Estimated by a model fitted to DFT

According to ML-HSE06, the +1 state of vacancy-mediated P_O (V_O partner) in bixbyite Y2O3 has a long-range migration barrier of 2 eV.